Surrogate-model predictions

Calculations on the Sc_Hf-F_i pair in polar orthorhombic HfO2 with ML-estimated HSE06 yield a binding energy (positive if they attract) (between neutral defects) of 0.97 eV.
Calculations on a F interstitial paired with interstitial Na in alpha-Al2O3 (space group R-3c) with estimated HSE06 yield a complex binding energy, F_i(0) + Na_i(+1) → F_i–Na_i(+1) of 0.38 eV.
Calculations on Zn in place of one Ga atom beside P in place of one O atom in β-Ga2O3 with ML-HSE06 yield a binding energy of the complex formed via P_O(+5) + Zn_Ga(+1) → P_O–Zn_Ga(+6) of 3.56 eV.
With ML-predicted HSE06, we obtain for La on the B sublattice with an extra Mn atom between lattice sites as its nearest neighbour in cubic BN a binding energy, neutral complex from neutral partners of 0.83 eV.